Estimated by a model fitted to DFT

We ran surrogate HSE06 on Mn(i) in charge state 0 in ZnO (P63mc) (wurtzite) and found that its migration energy is 0.59 eV.
We ran estimated r2SCAN on As migration by the interstitial mechanism in SiC (P63mc) (4H, charge +3) and found that its kinetic barrier to long-range diffusion is 2.46 eV.